Mg3Te2Cl2 [I213, No. 199] | ML-r2SCAN and r2SCAN+rVV10 | electronic permittivity: 4.27